Surrogate-model predictions

When a germanium–cobalt defect pair (Ge_{Ga}–Co_{i}) in wurtzite GaN (P6_3mc) is calculated with ML-DFT-HSE06, the E_bind (neutral pair from neutral constituents, isolated defects minus complex) is -0.36 eV.

We ran estimated DFT-HSE06 on C on O's site next to interstitial Fe in monoclinic HfO2 (P21/c) and found that its E_bind (C_{O}[2−] + Fe_{i}[0] → (C_{O}-Fe_{i})[2−], isolated defects minus complex) is 0.65 eV.

When an aluminum–silicon defect pair (Al_{Zr}–Si_{Zr}) in monoclinic ZrO2 (P2_1/c) is calculated with ML-DFT-HSE06, the E_bind (Al_{Zr}[0] + Si_{Zr}[0] → (Al_{Zr}-Si_{Zr})[0], isolated defects minus complex) is 0.79 eV.

We ran ML-estimated DFT-HSE06 on Ge on Ga's site next to Sn on Ga's site in zinc-blende GaAs (F-43m) and found that its E_bind (Ge_{Ga}[+] + Sn_{Ga}[+] → (Ge_{Ga}-Sn_{Ga})[2+], isolated defects minus complex) is -0.28 eV.

We ran ML-predicted DFT-HSE06 on an interstitial iron atom adjacent to an interstitial vanadium atom in diamond cubic Si (Fd-3m) and found that its E_bind (Fe_{i}[0] + vanadium_{i}[0] → (Fe_{i}-vanadium_{i})[0], isolated defects minus complex) is 0.74 eV.

We ran ML-DFT-HSE06 on a silver–hafnium defect pair (Ag_{Si}–Hf_{Si}) in quartz (SiO2) (P3_221) and found that its E_bind (Ag_{Si}[+] + Hf_{Si}[0] → (Ag_{Si}-Hf_{Si})[+], isolated defects minus complex) is 0.71 eV.

When a lithium–chromium defect pair (Li_{C}–Cr_{i}) in diamond (C) is calculated with ML-estimated DFT-HSE06, the E_bind (Li_{C}[0] + Cr_{i}[+] → (Li_{C}-Cr_{i})[+], isolated defects minus complex) is 5.97 eV.

We ran estimated DFT-HSE06 on an arsenic–boron defect pair (As_{C}–B_{Si}) in 4H-SiC and found that its E_bind (p-type limit, E_F = E_v, isolated defects minus complex) is 1.29 eV.